These calculated values have been blurred a little, so none is exact

With approximate HSE06, we obtain for Sc occupying one Mg site directly beside Li on the Mg sublattice in MgO [Fm-3m] an association energy for Li_Mg(0) + Sc_Mg(+1) → Li_Mg–Sc_Mg(+1) of 0.55 eV.

With approximate HSE06, we obtain for a Sb atom occupying a Si site paired with a vacant Si site in silicon a binding energy of the +1 complex of 0.82 eV.

Calculations on C on the Si site next to C at a Si site in 3C-SiC with approximate HSE06 yield a binding energy (positive if they attract) (C_Si(0) + C_Si(0) + h⁺ → C_Si–C_Si(+1)) of 0.09 eV.

Calculations on an extra, interstitial hydrogen atom paired with a hydrogen atom at an interstitial site in monoclinic ZrO2 [P21/c] with approximate HSE06 yield a binding energy (positive if they attract) (H_i(+1) + H_i(+1) → H_i–H_i(+2)) of -0.13 eV.